Machine-learning estimates, not calculations

crystal & space group & case & theory & remark & result \\
\hline
4H-CSi & P6$_3$mc & defect pair of platinum at the carbon position and a vacancy on the silicon sublattice & ML-hybrid DFT (HSE06) & shallow levels aren't counted & (0/-) acceptor level below the conduction band 1.12 eV \\
α-quartz GeO2 & P3121 & Cl on O's site next to a vacancy of Ge & ML-estimated hybrid DFT (HSE06) & - & binding energy ((Cl$_{\mathrm{O}}$–V$_{\mathrm{Ge}}$)[+] from Cl$_{\mathrm{O}}$[+] + V$_{\mathrm{Ge}}$[0], energy cost of separating the pair) 2.96 eV \\
alpha-GaN & - & defect pair of fluorine at the nitrogen position and interstitial nitrogen & ML-hybrid DFT (HSE06) & shallow levels aren't counted & (2+/+) double donor level above the valence band 0.32 eV \\
diamond (C) & - & defect pair of phosphorus on a lattice site and tellurium on a lattice site & ML-hybrid DFT (HSE06) & - & binding energy (neutral defects, energy cost of separating the pair) 0.78 eV \\
wurtzite AlN & P63mc & Y on Al's site next to interstitial Ni & surrogate hybrid DFT (HSE06) & shallow levels aren't counted & (2+/+) double donor level above the valence band 1.25 eV \\
diamond cubic Si & Fd-3m & defect pair of silver on a lattice site and zinc on a lattice site & estimated hybrid DFT (HSE06) & shallow levels aren't counted & (0/-) acceptor level above the valence band 0.42 eV \\
2H-MoS$_2$ & P6$_3$/mmc & defect pair of indium at the molybdenum position and titanium at the molybdenum position & ML-estimated hybrid DFT (HSE06) & - & binding energy (E$_F$ at midgap, energy cost of separating the pair) -0.44 eV \\
monoclinic HfO$_2$ & - & defect pair of nickel at the hafnium position and a fluorine interstitial & ML-estimated hybrid DFT (HSE06) & - & binding energy (neutral defects, energy cost of separating the pair) 1.04 eV \\